Properties predicted by machine learning for materials that may not exist (not calculations).

Calculations on tetragonal Ru2IrNiY (No. 127) with ML-r2SCAN+rVV10 yield a Drude plasma frequency of 4.31 eV.

With ML-r2SCAN+rVV10, we obtain for Ta(110) on WO2(100) (tugarinovite structure) (remark: this method failed a lab check) an interfacial work of separation of 3.11 J m⁻².

Calculations on a-Ti0.6Si0.4O2/GaN with ML-r2SCAN with hybrid band edges (remark: a learned potential made the glass; this method failed a lab check) yield a CBO (barrier for electrons) of 1.42 eV.

Calculations on glassy Al17Si12.3Sr10.3O60.4 with ML-r2SCAN+rVV10 (remark: a learned potential made the glass) yield a Young modulus of 78 GPa.